compound	space group	method	predicted band gap [eV]
Rb2Se4Zn3	C2/c, monoclinic	ML-HSE06	2.79
Cl6Eu6O9SiTe2	P1, triclinic	ML-GW (G₀W₀@r2SCAN)	1.74
As3Au2F16KO	P2_1/c, monoclinic	ML-HSE06	3.19
B2O6Zn3	Pnnm, orthorhombic	ML-HSE06	4.84
AgBaSeTe2Y	P-1, triclinic	ML-HSE06	1.48
N2NaO6Rb	Pc, monoclinic	ML-HSE06	5.35
AgSnIn4S8	R3m	ML-HSE06	0.00
AgAl3F12Tl2	R-3m, rhombohedral	ML-HSE06	5.51
F6Fr2LiPd	I4/m, tetragonal	ML-HSE06	2.90
BiO9Ta3	P2_1/m, monoclinic	ML-HSE06	4.28
MnSe36Sn17	Amm2, orthorhombic	ML-HSE06+D3	0.26
Lu14O48Y7	P4/mmm, tetragonal	ML-HSE06	0.33
F6FrRbTi	P312, trigonal	ML-HSE06	7.12
O20PbSi9	I-4, tetragonal	ML-HSEsol	4.54
CsO8Se2Y	I-4m2, tetragonal	ML-HSE06	5.82
BrSbSn	I4/mmm, tetragonal	ML-HSE06	0.20
NiIn8Ga7Sb16	Fmm2	ML-HSE06	0.00
La3InCuTe3	P-62m	ML-HSE06	0.00
Al4C10Mg2Si3	Pnma, orthorhombic	ML-HSE06	2.00
SiTe4Zn2	I-4, tetragonal	ML-HSE06	1.62
InLuO3	Imm2	ML-HSE06	3.35
O4Ti2V	C222_1, orthorhombic	ML-HSE06	1.47
CdF6PbRb2	Fm-3m, cubic	ML-HSE06	4.91
PdSn5Te4	C2/m, monoclinic	ML-HSE06	0.00
H4PdSr2	I4/mmm, tetragonal	ML-G0W0 with spin-orbit coupling	2.26
K4S4Sn	I-42m, tetragonal	ML-HSE06	3.63
Cs3Cu3F20Mg4	R-3m, rhombohedral	ML-HSE06	3.27
changoite (Na2Zn(SO4)2·4H2O)	-	ML-HSE06	6.94
CoSb2Sc6	P-62m, hexagonal	ML-HSE06	0.00
O6TaTi2	P-42_1m, tetragonal	ML-HSE06	1.20
Mg8Hg16Zn7MnSe32	I-4	ML-HSE06	1.14
GeNb2O6	P4_2/mnm, tetragonal	ML-QSGW	2.71